Sn2BeGeSe4 in I-42m, No. 121
functional: ML-r2SCAN
absorption cross section per unit volume of a small sphere in water from 400 to 700 nm: 9.9 μm²/μm³

Cu3Ag2Au3 in Immm, No. 71
functional: ML-r2SCAN
interband contribution to ε_2 at 0.5 eV: 76

MnPt3Al in C2/c, No. 15
functional: ML-r2SCAN
DFT+SOC formation energy: -0.74 eV/atom

In2CF2 in P-3m1, at 300 K
functional: ML-r2SCAN+rVV10
thermal-conductivity-weighted median phonon group velocity: 2.58 km/s